Machine-learning estimates, not calculations

[ML-estimated r2SCAN] SiC, C-site Fe with an adjacent C vacancy in the -1 charge state, 4H: long-range migration barrier = 4 eV
[ML-HSE06] h-BN in P63/mmc, 1NN complex of substitutional Si on the N site with Mo on the B sublattice (remark: shallow levels aren't counted): E_C − ε(0/-1) = 0.95 eV
[ML-estimated HSE06] HfO2, Au atom at an interstitial site, q = +1, polar orthorhombic: energy barrier for diffusion (excluding formation) = 1.22 eV
[surrogate HSE06] tungstenite (WS2) in P63/mmc, nearest-neighbor pair of Ni on the W site and Nb replacing a W atom (remark: shallow levels aren't counted): -1/-2 thermodynamic level (from VBM) = 0.95 eV
[estimated HSE06] wurtzite AlN, O interstitial as a nearest neighbour of one Mn atom in place of a host Al atom (remark: shallow levels aren't counted): -1/-2 ionization level above the VBM = 3.43 eV
[ML-HSE06] fluorite CeO2, I replacing an O atom paired with a La_Ce substitution: energy released by the reaction I_O(+5) + La_Ce(+1) → I_O–La_Ce(+6) = 0.89 eV
[estimated DFT-HSE06] OZn, interstitial vanadium diffusion, charge state +5: migration barrier = 1.52 eV
[surrogate HSE06] HfZrO4 in Pc, complex of Ag replacing a Zr atom and substitutional Al on the Hf sublattice, an ordered alloy (remark: shallow levels aren't counted): energy of the -1/-2 transition above the valence band top = 1.39 eV
[ML-HSE06] zinc-blende GaAs in F-43m, one Fe atom in place of a host Ga atom and one Mg atom in place of a host Ga atom on neighbouring sites (remark: shallow levels aren't counted): ε(0/-1) above the valence band maximum = 0.15 eV
[surrogate HSE06] bulk 2H-MoS2, complex of a H atom at an interstitial site and an extra, interstitial Mn atom: energy lowering upon pairing, H_i(-1) + Mn_i(+1) → H_i–Mn_i(0) = 1.58 eV
[ML-predicted HSE06] cubic InP in F-43m, Cd occupying one In site adjacent to a single As atom replacing In (remark: shallow levels aren't counted): 0/-1 transition level relative to the CBM (downward) = 0.17 eV
[ML-predicted HSE06] crystalline InGaZnO4, with Ga and Zn ordered in rows, Sn on the Ga sublattice as a nearest neighbour of Mn on the In sublattice: complex binding energy with E_F at the valence band's top = -0.51 eV
[surrogate HSE06] bixbyite In2O3, single Co interstitial immediately neighbouring S on the O sublattice: binding energy evaluated at the conduction band's bottom = 0.06 eV
[ML-estimated HSE06] MgO in Fm-3m, 1NN complex of one Li atom in an interstitial position with one N atom in place of a host O atom: binding energy when E_F lies at mid-gap = 0.75 eV
[ML-predicted HSE06] hafnon, HfSiO4, O monovacancy as a nearest neighbour of the Y_Hf substitutional defect: binding energy (positive if they attract) (Y_Hf(-1) + v_O(0) → Y_Hf–v_O(-1)) = 0.12 eV
[surrogate HSE06] diamond cubic Si in Fd-3m, C interstitial with O on the Si sublattice as its nearest neighbour: complex binding energy with E_F at the valence band's top = 2.19 eV
[ML-estimated HSE06] zinc-blende ZnSe, N_Se-Na_Zn complex: equilibrium binding energy at the conduction band's bottom = -0.12 eV
[ML-HSE06] germanium, P_Ge substitution paired with interstitial Fe: pair binding energy (P_Ge(+1) + Fe_i(0) → P_Ge–Fe_i(+1)) = 0.06 eV
[ML-estimated HSE06] α-Al2O3, nearest-neighbor pair of Sn replacing an Al atom and substitutional La on the Al sublattice (remark: shallow levels aren't counted): +2/+1 level, VBM-referenced = 0.47 eV
[estimated HSE06] CaF2 in Fm-3m, H_i interstitial next to an O interstitial: binding energy (positive if they attract) (Fermi level at mid-gap) = 2.29 eV
[ML-estimated r2SCAN] ZnTe, 0 state of vacancy-assisted C on Te sites (with V_Te), zinc-blende: rate-limiting migration barrier = 1.91 eV
[ML-HSE06] α-quartz SiO2 in P3221, one Br atom in place of a host O atom as a nearest neighbour of S substituting for O (remark: shallow levels aren't counted): transition level below conduction band (+2/+1) = 6.91 eV
[surrogate HSE06] monoclinic ZrO2, 1NN complex of Ca occupying one Zr site with As on the O sublattice: binding energy of the +1 complex = 2.01 eV
[estimated HSE06] β-Si3N4, Na on Si's site next to interstitial O (remark: shallow levels aren't counted): transition level above valence band (-1/-2) = 2.26 eV
[ML-estimated HSE06] wurtzite GaN in P63mc, nearest-neighbor pair of a Mo atom occupying a Ga site and a Li atom occupying a Ga site (remark: shallow levels aren't counted): ε(+2/+1) − E_V = 0.26 eV
[ML-estimated HSE06] zircon, ZrSiO4, single Sn atom replacing Si in the first coordination shell of Ti occupying one Zr site (remark: shallow levels aren't counted): -2/-3 level relative to the VBM = 6.05 eV
[estimated HSE06] diamond, vacant C site next to a N_i interstitial: pair binding energy (v_C(-1) + N_i(-1) → v_C–N_i(-2)) = 4.83 eV
[surrogate HSE06] rutile SnO2, In_Sn-Te_O pair: binding energy (positive if they attract) (In_Sn(-1) + Te_O(+4) → In_Sn–Te_O(+3)) = 2.46 eV
[ML-predicted HSE06] zinc-blende CdTe, complex of As at a site normally held by Te and a single Ni interstitial at nearest-neighbour separation (remark: shallow levels aren't counted): ε(+1/0) referenced to the valence band edge = 0.68 eV
[estimated HSE06] Cu2O in Pn-3m, interstitially diffusing B in the +3 charge state, cuprite: diffusion barrier = 0.96 eV